# Neural-network predictions for real and hypothetical materials (not simulated directly)

Crystal	Space group	Functional	E_surf [J m⁻²]
Hg27AsS26 (100)	F-43m	ML-r2SCAN meta-GGA	0.28